Approximate values: calculated results with some random noise added.

Within the approximate r2SCAN approximation, the ε(2+/0) − Ev for N on O's site next to interstitial H in monoclinic HfO2 (P21/c) takes the value about 0.8 eV.
Question: For the Pt-F pair (Pt_Si–F_i) in Si (remark: at or just beyond a band edge in HSE06), what is the ε(-/2-) − Ev in approximate HSE06? Answer: about 1.73 eV.
Density functional theory with approximate r2SCAN puts the ε(2+/+) − Ev for Cl on C's site in 4H-SiC (P63mc) at about 2.30 eV.
Within approximate HSE06, the ε(+/0) − Ev for the F-vacancy pair (F_O–V_Al) in theta-Al2O3 comes to 1.08 eV.
The approximate r2SCAN prediction for the ε(2+/+) − Ev of La on Hf's site next to Y on Hf's site in HfZrO4 (Pc, an ordered alloy) (remark: the host may rearrange around La_Hf–Y_Hf(+2); the host may rearrange around La_Hf–Y_Hf(+1)) is about 0.22 eV.
The value we adopt for the approximate HSE06 ε(0/2-) − Ev of the Ba-Mg pair (Ba_Hf–Mg_Hf) in monoclinic HfO2 (P21/c, No. 14) (remark: the host may rearrange around Ba_Hf–Mg_Hf(0); the host may rearrange around Ba_Hf–Mg_Hf(-2)) is about 0.6 eV.
The ε(0/2-) − Ev that approximate r2SCAN assigns to the Al-Y pair (Al_Zr–Y_Hf) in HfZrO4 (Pc, No. 7, an ordered alloy) is 0.75 eV.
At the approximate HSE06 level, the ε(+/0) − Ev for the Ca-Sr pair (Ca_Zr–Sr_Zr) in baddeleyite (ZrO2) (remark: the host may rearrange around Ca_Zr–Sr_Zr(+1); a lower state of Ca_Zr–Sr_Zr(+1) may be missing; the host may rearrange around Ca_Zr–Sr_Zr(0)) is about 1.2 eV.
For the ε(2+/0) − Ev of La on Al's site next to a vacancy of Al in α-Al2O3 (R-3c) (remark: La_Al–v_Al(+2) can rearrange into a lower defect; the host may rearrange around La_Al–v_Al(+2); La_Al–v_Al(0) can rearrange into a lower defect; the host may rearrange around La_Al–v_Al(0); La_Al–v_Al can rearrange into a lower defect), approximate r2SCAN yields -0.16 eV.
When the Ga-N pair (Ga_Al–N_O) in alpha-Al2O3 is treated with approximate PBE0, the ε(3+/2+) − Ev is about 0.71 eV.
The value we adopt for the approximate r2SCAN ε(5+/2+) − Ev of C on O's site next to Ti on In's site in bixbyite In2O3 (Ia-3) (remark: the host may rearrange around C_O–Ti_In(+5); C_O–Ti_In(+5) may not be converged) is 1.4 eV.
Modelling Si on Al's site next to a vacancy of Al in theta-Al2O3 (C2/m) (remark: the host may rearrange around Si_Al–v_Al(+2); the host may rearrange around Si_Al–v_Al(+1)) with approximate PBE0, one finds that the ε(2+/+) − Ev is 0.6 eV.
If approximate HSE06 is used for the N-Si pair (N_O–Si_Hf) in HfZrO4 (Pc, No. 7, an ordered alloy) (remark: N_O–Si_Hf(+7) may not be converged; N_O–Si_Hf(+5) has rearranged away from the named sites; N_O–Si_Hf(+5) may not be converged), the resulting ε(7+/5+) − Ev is about 0.78 eV.
For the Al-B pair (Al_B–B_N) in h-BN, the approximate HSE06 ε(0/-) − Ev is about 2.91 eV.
Question: For the C-N pair (C_O–N_O) in ferroelectric orthorhombic HfO2, what is the ε(+/0) − Ev in approximate PBE0? Answer: 3.71 eV.
This section concerns Hf on In's site next to a vacancy of O in bixbyite In2O3 (Ia-3), whose ε(3+/2+) − Ev in approximate r2SCAN is 1.49 eV.
For the Sn-K pair (Sn_Si–K_i) in low quartz (SiO2) (remark: the host may rearrange around Sn_Si–K_i(-1)), we find the approximate HSE06 ε(+/-) − Ev to be 4.40 eV.
